# Estimates from a network trained on simulations for known or invented materials (not calculations)

RhSb in contact with GaN(0001) by ML-r²SCAN with HSE06 band edges (remark: this method failed a lab check) -> electron barrier 0.65 eV
ScB12 on O-terminated diamond(001) by ML-r²SCAN with HSE06 band edges (remark: this method failed a lab check) -> electron barrier 3.31 eV
Zr3Cu4Si2 in contact with diamond(110) by ML-r²SCAN with HSE06 band edges (remark: this method failed a lab check) -> electron barrier 4.28 eV
ErAs on O-terminated diamond(001) by ML-r²SCAN with HSE06 band edges (remark: this method failed a lab check; 4f levels left out) -> electron barrier 3.67 eV
NbZn3 on 4H-SiC(0001) by ML-r²SCAN with HSE06 band edges (remark: this method failed a lab check) -> electron barrier 1.25 eV
TaAl3 in contact with GaP(100) by ML-r²SCAN with HSE06 band edges (remark: this method failed a lab check) -> electron barrier 0.98 eV
LaPt2 in contact with AlGaN2(10-10) by ML-r²SCAN with HSE06 band edges (remark: this method failed a lab check) -> electron barrier 2.42 eV
PdZn on InAlAs2(110) by ML-r²SCAN with HSE06 band edges (remark: this method failed a lab check) -> electron barrier 0.56 eV
V3Sb in contact with Ge(100) by ML-r²SCAN with HSE06 band edges (remark: this method failed a lab check) -> electron barrier 0.59 eV
Ta5Sb4 in contact with GaAs(100) by ML-r²SCAN with HSE06 band edges (remark: this method failed a lab check) -> electron barrier 0.72 eV
CaAl2 in contact with GaN(10-10) by ML-r²SCAN with HSE06 band edges (remark: this method failed a lab check) -> electron barrier 0.81 eV
CaSn3 on β-Ga2O3(100) by ML-r²SCAN with HSE06 band edges (remark: this method failed a lab check) -> electron barrier 0.31 eV